Estimates, from a fitted model

Each compound, then its ML-estimated bulk modulus [GPa]
NaV0.8Pr0.2Ge2O6 = 96
Ca2 P3 = 57
LaFeAsO₀.₈F₀.₂ (space group P4/nmm) = 89
La6 Ni1 O22 Sn12 = 56
As3 Cr1 La1 = 96
Mn1 O9 Tc2 = 28.3
As1 Cu1 = 82
H1 O2 Tm1 = 109
Ge1 N1 Pr1 = 103
Mg2 Pd1 Se4 = 52
Ce1 O6 = 27.3
Na₀.₅₄Ca₀.₇Mg₀.₄₆Ti₀.₃Si₂O₆ = 104
AlCoO3 = 237
Ca3 Sc1 Se5 = 49.8
Fe₀.₉Mg₁.₁SiO₄ = 142
Al8 C8 Ge2 Si1 Sr2 = 126